Sr7CaV8O24F8 in P-1 by ML-hybrid DFT (HSE06) => electronic dielectric constant 3.17